A fitted model's guesses for known or invented materials (not calculations)

Crystal	Space group	Functional	Electron effective mass [electron masses]
Li3Cr2NpO6	C2/m	ML-DFT-r2SCAN	3.3